# Output of a DFT surrogate for real and hypothetical materials (not first-principles results)

SrMn₂S₄ [Fdd2] (temp. 300 K) was studied in ML-r²SCAN, where its frequency below which heat is carried (50%) equals 43.2 cm-1.

Ba2ZnO3 [Cmc21] (at 300 K) was studied in ML-r²SCAN, where its frequency below which heat is carried (50%) equals 39.7 cm-1.

Within ML-r²SCAN, TaIn₂CuTe₂Se₃ [P-1] (temp. 300 K) is found to have a frequency below which heat is carried (50%) of 25.2 cm-1.

SnGeSe₂ [Pm] (temp. 300 K) was studied in ML-r2SCAN+rVV10, where its frequency below which heat is carried (50%) equals 46.3 cm-1.